Calculated results with some random noise added

Q: What does approximate HSE06 give for a complex of a single Y atom replacing Hf and an interstitial Cu atom at nearest-neighbour separation in monoclinic HfO2?
A: The complex binding energy, Y_Hf(-1) + Cu_i(+1) → Y_Hf–Cu_i(0) is 0.51 eV.